Wherever a method is named below, the value is a machine-learned estimate of what it would give, not a calculation or measurement. Some random noise has been added.

What does estimated HSE06 give for the binding energy (cost of moving the two defects far apart, all species neutral) of substitutional Te on the S site and an interstitial Co atom side by side in zinc-blende ZnS? about 0.4 eV.
For the segregation energy (minimum dopant energy over interface sites minus its energy within the semiconductor) for the Fe3Si/SiGe(110) interface with the Cr_i defect (remark: an idealized interface), the estimated r2SCAN value is -3.0 eV.
This section concerns Al(001) on Ga2O3(010) (β-gallia structure) with C at 1.17 monolayer coverage trapped beneath the film (remark: not checked against measurements), whose relaxed film-substrate work of separation in estimated r2SCAN is about 1.2 J/m².
The estimated r2SCAN value of the segregation energy (energy change on moving the dopant from inside the semiconductor to its most stable interface site) for an interface between CuZn (relaxed from COD 9008814) and Ge(001) containing N at a site normally held by Ge (remark: an idealized interface) is -1.4 eV.
For a complex of the As-on-S substitution and H substituting for S at nearest-neighbour separation in monolayer WS2 (remark: all defects neutral), the defect-pair binding energy expected from estimated HSE06 is about 1.1 eV.
The relaxed film-substrate work of separation for Au(111)/α-MoB-type WB(112) with S at an areal density of 11.3 nm^-2 between film and substrate (remark: not checked against measurements), according to estimated r2SCAN, is 0.1 J/m².
Estimated r2SCAN | an overlayer of Rh(001) on HfO2(101) (tetragonal zirconia structure) with C at a coverage of 1/2 ML at the buried interface (remark: not checked against measurements) | work of separation | 0.7 J/m²
The estimated HSE06 functional places the defect-defect binding energy for one C atom in place of a host Te atom immediately neighbouring an extra N atom between lattice sites in ZnTe (F-43m) (remark: all defects neutral) at 4.1 eV.
Estimated r2SCAN puts the interfacial work of separation for the Mg(0001)-on-Ti2N(111) (anti-rutile structure) interface carrying 1.1e15 atoms/cm² of Zr (remark: not checked against measurements) at 2.0 J/m².
The short answer is that the estimated HSE06 interstitial trapping energy (energy before capture minus energy after, neutral charge states throughout) for the defect in silicon made by adding the Sc interstitial to a vacancy decorated with three Be on adjacent substitutional sites is about 3.1 eV.
For a system consisting of the Ti(0001)/rock salt-type ScN(001) interface with Zr at a dose of 1.3e15 cm^-2 (remark: not checked against measurements), the estimated r2SCAN work of separation (relaxed separated slabs minus the joined interface, per unit area, with the impurity on its preferred side) is 2.7 J/m².
For the binding energy (energy released when two neutral defects form a neutral pair) of one S atom in place of a host Ge atom in the first coordination shell of interstitial Al in SiGe, ordered as zinc blende (the real alloy is random), estimated HSE06 yields 2.66 eV.
